Compound; Symmetry; Case; Method; Result
Ca3Ti2SnN6; P3; at 300 K; ML-r²SCAN; monoisotopic lattice thermal conductivity 4.7 W m⁻¹ K⁻¹
EuZnH4; No. 62; temp. 300 K; ML-r²SCAN; monoisotopic lattice thermal conductivity 2.73 W m⁻¹ K⁻¹
ordered Ba0.5Ca0.5Te; No. 15; -; ML-r2SCAN+rVV10; r2SCAN-BTE orientationally averaged lattice thermal conductivity at 300 K in the isotopically pure limit 3.5 W m⁻¹ K⁻¹
CrCuB6O11; No. 159; temp. 300 K; ML-r2SCAN+U; monoisotopic lattice thermal conductivity 6.7 W m⁻¹ K⁻¹
SrLu3AlSiO9; No. 14; temperature: 300; ML-r²SCAN; r2SCAN-BTE orientationally averaged lattice thermal conductivity at 300 K in the isotopically pure limit 1.72 W m⁻¹ K⁻¹
Sr4BTaO8; No. 65; temp. 300 K; ML-r²SCAN; monoisotopic lattice thermal conductivity 2.79 W m⁻¹ K⁻¹
Sr5Zr8In2Pb3O27; P-1; -; ML-r²SCAN; r2SCAN-BTE orientationally averaged lattice thermal conductivity at 300 K in the isotopically pure limit 1.54 W m⁻¹ K⁻¹
Na2MnCr2O6; No. 12; temp. 300 K; ML-r2SCAN+U; monoisotopic lattice thermal conductivity 16.1 W m⁻¹ K⁻¹